compound & method & remark & formation energy relative to the pure elements [eV atom⁻¹] \\
\hline
amorphous N35H65 at 2.296 g/cm³ & ML-r2SCAN+rVV10 & a learned potential made the glass & -0.28 \\